ML estimates

Q: What does ML-r2SCAN+U give for BaSrNiF₆ (P3̄1c, #163)?
A: The estimated derivative of the smallest direct gap with respect to ln V is -0.74 eV.

Task: estimate the ML-r2SCAN meta-GGA result for DyGaO₃ (P6₃cm, #185) (remark: 4f levels left out).
Answer: estimated derivative of the smallest direct gap with respect to ln V -6.00 eV

Task: estimate the ML-r2SCAN+U result for RbFeAlP₂O₈(OH) (P2₁/c, #14).
Answer: estimated derivative of the smallest direct gap with respect to ln V -1.02 eV

Task: estimate the ML-r2SCAN+U result for NaV₂O(PO₄)₂ (Pnma, #62).
Answer: estimated derivative of the smallest direct gap with respect to ln V 0.64 eV

Q: What does ML-r2SCAN meta-GGA give for CuZn(SeO3)2 (P21/c)?
A: The estimated derivative of the smallest direct gap with respect to ln V is 0.37 eV.

Task: estimate the ML-r2SCAN meta-GGA result for MgAg(SO₄)₂ (C2/m, #12).
Answer: estimated derivative of the smallest direct gap with respect to ln V -0.50 eV

Task: estimate the ML-r2SCAN meta-GGA result for SrCaTi₂O₆ (R3, #146).
Answer: estimated derivative of the smallest direct gap with respect to ln V -1.59 eV

Task: estimate the ML-r2SCAN+rVV10 result for C10H11AuIN3 (P-1).
Answer: estimated derivative of the smallest direct gap with respect to ln V 1.71 eV

Task: estimate the ML-r2SCAN meta-GGA result for Al₆Tl₄Si₂TePdO₁₉ (P312, #149).
Answer: estimated derivative of the smallest direct gap with respect to ln V -0.70 eV

Q: What does ML-r2SCAN meta-GGA give for KGeH3 (Pnma)?
A: The estimated derivative of the smallest direct gap with respect to ln V is 1.18 eV.

Task: estimate the ML-r2SCAN meta-GGA result for KNi(CP)₂Cl (I4/mmm, #139).
Answer: estimated derivative of the smallest direct gap with respect to ln V 2.34 eV

Q: What does ML-r2SCAN+rVV10 give for AlCd₂InTe₂As₂ (I4₁/acd, #142)?
A: The estimated derivative of the smallest direct gap with respect to ln V is -4.44 eV.

Q: What does ML-r2SCAN+rVV10 give for Li₃La₁₅Cd₄TeSe₂₇ (F4̄3m, #216)?
A: The estimated derivative of the smallest direct gap with respect to ln V is 0.03 eV.

Task: estimate the ML-r2SCAN meta-GGA result for LaV₃O₉ (Cc, #9).
Answer: estimated derivative of the smallest direct gap with respect to ln V -0.27 eV

Q: What does ML-r2SCAN+rVV10 give for BaGa₂As₂ (Fddd, #70)?
A: The estimated derivative of the smallest direct gap with respect to ln V is -0.87 eV.

Q: What does ML-r2SCAN meta-GGA give for Ba7Hf6O19 (C2/m)?
A: The estimated derivative of the smallest direct gap with respect to ln V is -1.04 eV.

Q: What does ML-r2SCAN meta-GGA give for Ba3RaGe2O8 (P-3m1)?
A: The estimated derivative of the smallest direct gap with respect to ln V is -5.36 eV.

Task: estimate the ML-r2SCAN meta-GGA result for Li₃PaF₈ (I4/mmm, #139).
Answer: estimated derivative of the smallest direct gap with respect to ln V -1.10 eV

Q: What does ML-r2SCAN meta-GGA give for Ho₂Ge₂O₇ (P2₁/m, #11) (remark: 4f levels left out)?
A: The estimated derivative of the smallest direct gap with respect to ln V is -3.55 eV.

Task: estimate the ML-r2SCAN meta-GGA result for Nd₂GeS₅ (Pbam, #55) (remark: 4f levels left out).
Answer: estimated derivative of the smallest direct gap with respect to ln V -0.20 eV

Task: estimate the ML-r2SCAN+U result for MgMoTaO₆ (C2/c, #15).
Answer: estimated derivative of the smallest direct gap with respect to ln V 1.02 eV

Q: What does ML-r2SCAN+rVV10 give for C₈H₂₀Cu₃Mo₂O₁₄Se₄ (P1̄, #2)?
A: The estimated derivative of the smallest direct gap with respect to ln V is 0.31 eV.

Task: estimate the ML-r2SCAN+U result for RbSmCoWO₆ (P2₁, #4) (remark: 4f levels left out).
Answer: estimated derivative of the smallest direct gap with respect to ln V 2.44 eV

Q: What does ML-r2SCAN+rVV10 give for Pt₄Hf₃S₁₄ (P3̄, #147)?
A: The estimated derivative of the smallest direct gap with respect to ln V is 2.07 eV.

Task: estimate the ML-r2SCAN meta-GGA result for LiMg₂GeBS₂ (P1, #1).
Answer: estimated derivative of the smallest direct gap with respect to ln V 0.73 eV

Task: estimate the ML-r2SCAN+rVV10 result for CuZnGaTe₃ (P2₁/c, #14).
Answer: estimated derivative of the smallest direct gap with respect to ln V -2.30 eV

Q: What does ML-r2SCAN+rVV10 give for Sr₂MnZnSe₄ (P2/m, #10)?
A: The estimated derivative of the smallest direct gap with respect to ln V is -0.46 eV.

Task: estimate the ML-r2SCAN meta-GGA result for ZnSn₃Ge₂S₈ (C2/c, #15).
Answer: estimated derivative of the smallest direct gap with respect to ln V 2.77 eV

Q: What does ML-r2SCAN meta-GGA give for Y4ScN5 (P31m)?
A: The estimated derivative of the smallest direct gap with respect to ln V is 2.03 eV.

Task: estimate the ML-r2SCAN+rVV10 result for RbP₁₅ (P1̄, #2).
Answer: estimated derivative of the smallest direct gap with respect to ln V 1.87 eV

Task: estimate the ML-r2SCAN+rVV10 result for C₅H₄NiNO₃P (P1̄, #2).
Answer: estimated derivative of the smallest direct gap with respect to ln V 1.16 eV